Neural-network predictions for possibly hypothetical materials:

Nd3Gd2Sn3Sb3O20 [P-1] by ML-r2SCAN -> electronic permittivity by r2SCAN 4.46
BiSbO4 [C2/c] by ML-r2SCAN -> electronic permittivity by r2SCAN 4.88